These calculated values have been blurred a little, so none is exact

Crystal	Space group	Case	Theory	Remark	Result
SiGe, ordered as zinc blende (the real alloy is random)	-	complex of Sb at a Si site and an O_i interstitial	approximate HSE06	-	fixed-charge binding energy for Sb_Si(+1) + O_i(0) → Sb_Si–O_i(+1) 0.27 eV
2H-WSe2	P63/mmc	P atom occupying a Se site next to a Ta_W substitution	approximate HSE06	-	fixed-charge binding energy for P_Se(0) + Ta_W(-1) → P_Se–Ta_W(-1) -0.19 eV
cubic BN	-	nearest-neighbor pair of O at a N site and a C atom occupying a B site	approximate HSE06	-	binding energy (positive if they attract) (C_B(-1) + O_N(0) → C_B–O_N(-1)) 2.28 eV
3C-SiC	-	P_Si-V_C complex	approximate HSE06	-	energy released by the reaction P_Si(+1) + v_C(0) + e⁻ → P_Si–v_C(0) 1.1 eV
monoclinic HfO2	P21/c	Lu_Hf-Ta_Hf complex	approximate HSE06	-	fixed-charge binding energy for Lu_Hf(-1) + Ta_Hf(+1) → Lu_Hf–Ta_Hf(0) 0.29 eV
wurtzite AlN	-	Ga_Al-S_N pair	approximate HSE06	-	charge-neutral pair binding energy 0.1 eV
ZnS	F-43m	interstitial Ni in the 0 charge state, zinc-blende	approximate HSE06	-	rate-limiting migration barrier (in all three dimensions) 0.66 eV
HfZrO4	Pc	complex of La on the Hf sublattice and Y on the Hf sublattice at nearest-neighbour separation, an ordered alloy	approximate HSE06	the host may rearrange around La_Hf–Y_Hf(+1)	ε(+1/0) above the valence band maximum 0.89 eV
β-Ga2O3	-	complex of substitutional Sn on the Ga sublattice and Sn replacing a Ga atom	approximate HSE06	-	charge-neutral pair binding energy -0.61 eV
bulk 2H-WS2	-	Ta on W's site next to interstitial H	approximate HSE06	-	binding energy (positive if they attract) (Ta_W(-1) + H_i(+1) → Ta_W–H_i(0)) 1.51 eV
α-quartz SiO2	-	complex of C at a site normally held by O and Zr at a site normally held by Si at nearest-neighbour separation	approximate HSE06	C_O–Zr_Si(-1) has rearranged away from the named sites; C_O–Zr_Si(-2) has rearranged away from the named sites	energy of the -1/-2 transition below the conduction band bottom 2.95 eV
diamond-cubic Ge	Fd-3m	C_Ge-P_Ge complex	approximate HSE06	-	ε(0/-1) above the valence band maximum 0.8 eV